NbIBr2Cu (C2/m) / ML-r²SCAN+rVV10 / Tr(κ_L)/3 of the isotopically pure material at 300 K (BTE, r2SCAN functional) 1.8 W m-1 K-1
C6Ba4Cl2N2NiO (P2/c), at 300 K / ML-r²SCAN+rVV10 / phonon thermal conductivity of the isotopically pure crystal 1.7 W m-1 K-1
NaScGe2O6 (P-1), at 300 K / ML-DFT-r2SCAN / phonon thermal conductivity of the isotopically pure crystal 2.8 W m-1 K-1
yttrium oxide sulfide (P-3m1), temperature: 300 K / ML-DFT-r2SCAN / phonon thermal conductivity of the isotopically pure crystal 17 W m-1 K-1
Sr2InTaO6 (P21/c), at 300 K / ML-DFT-r2SCAN / phonon thermal conductivity of the isotopically pure crystal 4 W m-1 K-1
CaGa2GeN4 (I-42m), temperature: 300 K / ML-DFT-r2SCAN / phonon thermal conductivity of the isotopically pure crystal 26 W m-1 K-1
SnGe5Si4 (I-4), temperature: 300 / ML-DFT-r2SCAN / Tr(κ_L)/3 of the isotopically pure material at 300 K (BTE, r2SCAN functional) 46 W m-1 K-1
NaErO2 (R-3m), temperature: 300 K / ML-DFT-r2SCAN / phonon thermal conductivity of the isotopically pure crystal 9 W m-1 K-1
BaGa2TiSe6 (P1) / ML-DFT-r2SCAN / Tr(κ_L)/3 of the isotopically pure material at 300 K (BTE, r2SCAN functional) 0.6 W m-1 K-1
scheelite-type samarium orthovanadate, temperature: 300 K / ML-DFT-r2SCAN / phonon thermal conductivity of the isotopically pure crystal 7 W m-1 K-1
Li2SrSiO4 (Pmm2) / ML-DFT-r2SCAN / Tr(κ_L)/3 of the isotopically pure material at 300 K (BTE, r2SCAN functional) 4 W m-1 K-1
V8Bi7BO32 (Cc), temperature: 300 K / ML-DFT-r2SCAN / phonon thermal conductivity of the isotopically pure crystal 0.9 W m-1 K-1